Crystal & Space group & Theory & Electron effective mass [electron masses] \\
\hline
hexagonal sodium bismuthide (Na$_{3}$Bi) & P6$_{3}$/mmc, hexagonal & ML-r²SCAN+rVV10 & 0.073 \\
monoclinic LuCs$_{2}$Ge$_{4}$O$_{10}$F & P2$_{1}$/m, monoclinic & ML-r²SCAN & 0.46 \\
Li2Hf2O8 & P-1 & ML-r²SCAN & 2.10 \\
monoclinic SbAsS$_{4}$ & P2$_{1}$/m, monoclinic & ML-r²SCAN+rVV10 & 0.51 \\
triclinic C$_{19}$H$_{16}$I$_{2}$O$_{2}$S & P$\bar{1}$, triclinic & ML-r²SCAN+rVV10 & 6.2 \\
monoclinic Na$_{3}$B$_{5}$O$_{8}$S & P2$_{1}$/c, monoclinic & ML-r²SCAN & 0.64 \\
monoclinic Mg$_{2}$K$_{2}$S$_{3}$ & C2/m, monoclinic & ML-r²SCAN+rVV10 & 0.33 \\
monoclinic Ba$_{2}$OBrCl & C2/m, monoclinic & ML-r²SCAN+rVV10 & 0.52 \\